Estimates, from a fitted model

# ML-estimated lattice parameter [Å]; ML-estimated enthalpy of formation ΔH_f [eV/atom]; ML-estimated melting point [K]; ML-estimated thermal conductivity κ [W/(m K)]
Ce0.2Ti0.8O0.96 [Fm-3m] 5.574 -2.90 2388 3.8
Ca$_{3.5}$Tb$_{0.5}$Bi$_{3}$ [#220] 9.93 -0.99 1607 0.9
Sr$_{2}$Nd$_{2}$Ti$_{2}$Cu$_{2}$O$_{11}$ [#123] 3.897 -2.96 1888 3.2
La2.54Fe0.46Te4 [I-43d] 12.16 -1.62 1603 0.78
Fe$_{0.7}$Rh$_{1.3}$O$_{3}$ [#167] 5.461 -1.21 1626 10
Hg$_{5}$Cu$_{2}$ [#127] 8.07 0.00 530 33
NaCoC$_{6}$Au$_{3}$N$_{6}$ [#149] 6.52 0.28 608 1.8
Mn$_{3}$W [#194] 5.026 0.01 1825 10